GaZn$_2$CuS$_4$ in I$\bar{4}$2m, tetragonal by ML-r2SCAN -> vibrational free energy (100 K) 36 meV/atom
La3Be3SiPd4 in P2/m by ML-r2SCAN -> vibrational free energy (100 K) 30 meV/atom
Pt$_3$GeSe$_2$O$_2$ in P2$_1$/m, monoclinic by ML-r2SCAN -> vibrational free energy (100 K) 38 meV/atom
CaTeO$_3$ (calcium tellurite) in P2$_1$/c, monoclinic by ML-r2SCAN -> vibrational free energy (100 K) 57 meV/atom
LiBa2YH4O2 in I4/mmm by ML-r2SCAN -> vibrational free energy (100 K) 82 meV/atom
Al$_2$Te$_2$S in I4$_1$md, tetragonal by ML-r²SCAN+rVV10 -> vibrational free energy (100 K) 32 meV/atom
Al$_2$MgGeO$_6$ in C2/c, monoclinic by ML-r2SCAN -> vibrational free energy (100 K) 83 meV/atom
PdPt in P2$_1$3, cubic by ML-r2SCAN -> vibrational free energy (100 K) 17 meV/atom
Ga$_2$Ni in Fm$\bar{3}$m, cubic by ML-r2SCAN -> vibrational free energy (100 K) 26 meV/atom
Sn$_4$Pd$_5$Te in I4/m, tetragonal by ML-r²SCAN+rVV10 -> vibrational free energy (100 K) 15 meV/atom
Rh$_2$SrSi$_2$ in I4/mmm, tetragonal by ML-r2SCAN -> vibrational free energy (100 K) 38 meV/atom
C4H4ClN2RbO3 in C2/c by ML-r²SCAN+rVV10 -> vibrational free energy (100 K) 169 meV/atom
TbCrGeO5 in Pbam by ML-r2SCAN -> vibrational free energy (100 K) 73 meV/atom
BiAu$_2$La in Fddd, orthorhombic by ML-r2SCAN -> vibrational free energy (100 K) -1 meV/atom
HfSc$_2$MgTe$_6$ in P$\bar{3}$1m, trigonal by ML-r2SCAN -> vibrational free energy (100 K) 16 meV/atom
CsAs$_2$S$_3$ in Imm2, orthorhombic by ML-r2SCAN -> vibrational free energy (100 K) 24 meV/atom
AgK$_5$I$_4$ in I4/mmm, tetragonal by ML-r²SCAN+rVV10 -> vibrational free energy (100 K) 2 meV/atom
Ga$_5$Al$_5$Y$_6$S$_{24}$ in Cm, monoclinic by ML-r2SCAN -> vibrational free energy (100 K) 40 meV/atom
NbBa$_3$KO$_6$ in R$\bar{3}$c, rhombohedral by ML-r2SCAN -> vibrational free energy (100 K) 43 meV/atom
Ca$_2$Ge$_5$N$_8$ in Pmn2$_1$, orthorhombic by ML-r2SCAN -> vibrational free energy (100 K) 77 meV/atom
HfMgF$_6$ in R$\bar{3}$, rhombohedral by ML-r2SCAN -> vibrational free energy (100 K) 50 meV/atom
Sn$_9$Fe$_2$Ba in P6/mmm, hexagonal by ML-r2SCAN -> vibrational free energy (100 K) 12 meV/atom
HfPd$_3$Cu$_2$S$_8$ in Pmna, orthorhombic by ML-r2SCAN -> vibrational free energy (100 K) 38 meV/atom
MgZnS2 in Pnma by ML-r²SCAN+rVV10 -> vibrational free energy (100 K) 38 meV/atom